Machine-learning estimates, not calculations

- lithium hydride (100) [Fm-3m]/zinc aluminum selenide (100) [I-4] interface: ML-estimated r2SCAN+rVV10 work of separation 0.24 J m-2
- Nb<sub>3</sub>Te(110) [Pm-3n]/Pd<sub>5</sub>B<sub>2</sub>(100) [C2/c] interface: ML-estimated r2SCAN+rVV10 work of separation 4.3 J m-2
- Pt(111) on WO2(111) (tugarinovite structure): ML-estimated r2SCAN+rVV10 (remark: this method has passed no lab check, and failed one on pairs that react) work of separation 2.26 J m-2
- HoTl(111) [Pm-3m]/VRh<sub>3</sub>(111) [Pm-3m] interface: ML-estimated r2SCAN+rVV10 work of separation 3.43 J m-2
- P42/mnm SnO2(110) on P42/mnm MgSb2O6(001): ML-estimated r2SCAN+rVV10 work of separation 1.71 J m-2
- I4/mcm CoSn2(110) on Fm-3m SnF3(100): ML-estimated r2SCAN+rVV10 (remark: this method failed a lab check: work of separation) work of separation 0.51 J m-2
- lithium peroxide (10-10) [P6<sub>3</sub>/mmc]/copper aluminum disulfide (101) [I-42d] interface: ML-estimated r2SCAN+rVV10 work of separation 0.31 J m-2
- palladium ditelluride (0001) [P-3m1]/sodium oxide (111) [Fm-3m] interface: ML-estimated r2SCAN+rVV10 (remark: this method failed a lab check: work of separation) work of separation 0.49 J m-2
- PdGa(100) [P2<sub>1</sub>3]/Ag<sub>2</sub>BaGeS<sub>4</sub>(001) [I-42m] interface: ML-estimated r2SCAN+rVV10 (remark: this method failed a lab check: work of separation) work of separation 0.99 J m-2
- zirconium nitride (100) [Fm-3m]/NbGa<sub>3</sub>(101) [I4/mmm] interface: ML-estimated r2SCAN+rVV10 work of separation 2.04 J m-2
- hafnium dodecaboride (110) [Fm-3m]/gallium antimonide (110) [F-43m] interface: ML-estimated r2SCAN+rVV10 (remark: this method failed a lab check: work of separation) work of separation 1.91 J m-2
- rhodium(111) [Fm-3m]/ruthenium diboride (100) [Pmmn] interface: ML-estimated r2SCAN+rVV10 work of separation 4.65 J m-2